Estimates, from a fitted model

For each compound: ML-estimated shear modulus [gigapascals]; ML-estimated thermal expansion coefficient [×10⁻⁶ K⁻¹]; ML-estimated enthalpy of formation ΔH_f [eV per atom]
PbBe$_{2}$O$_{4}$: 75 7.3 -2.1
Ba0.92Ni4Sb9.08Sn2.92: 42.7 13 -0.32
NiMoZr: 61 9 -0.26
Cr$_{5}$Ta$_{2}$K$_{2}$O$_{18}$: 19.9 17 -2.2
Ca$_{2}$O: 16.6 23 -2.1
Pd$_{3}$TiO$_{8}$: 87 6.5 -1.1
AlBiWO6: 65 6.4 -2.3